Machine-learning estimates, not calculations

ZnO, Na–F defect pair (Na(Zn)–F(i)) / estimated DFT-HSE06 (remark: shallow levels aren't counted) / double acceptor level (-/2-) above Ev: 1.3 eV
2H-WS2, Se–N defect pair (Se(S)–N(i)) / estimated DFT-HSE06 (remark: shallow levels aren't counted) / donor level (+/0) above Ev: 0.52 eV
4H-SiC, Ga–P defect pair (Ga(C)–P(Si)) / surrogate DFT-HSE06 (remark: shallow levels aren't counted) / double donor level (2+/+) above Ev: 0.09 eV
Si, Lu–Zn defect pair (Lu(Si)–Zn(Si)) / estimated DFT-HSE06 (remark: shallow levels aren't counted) / donor level (+/0) above Ev: 0.24 eV
wurtzite GaN in P63mc, S on N's site next to Ta on Ga's site / ML-DFT-HSE06 (remark: shallow levels aren't counted) / triple donor level (3+/2+) above Ev: 1.77 eV
GaAs, As–Zr defect pair (As(Ga)–Zr(Ga)) / ML-DFT-HSE06 (remark: shallow levels aren't counted) / double donor level (2+/+) above Ev: 0.43 eV
Si2N2O in Cmc21, As on N's site next to W on Si's site / ML-DFT-HSE06 (remark: shallow levels aren't counted) / acceptor level (0/-) above Ev: 5.15 eV
AlN, Sr–Ti defect pair (Sr(Al)–Ti(Al)) / ML-predicted DFT-HSE06 (remark: shallow levels aren't counted) / acceptor level (0/-) above Ev: 4.2 eV